These calculated values have been blurred a little, so none is exact

formula  symmetry  case  functional  remark  (+1/0) level measured from the valence band maximum [eV]
HfO2  Pca21  La replacing a Hf atom next to Zr on the Hf site  approximate HSE06  the host may rearrange around La_Hf–Zr_Hf(+1)  0.48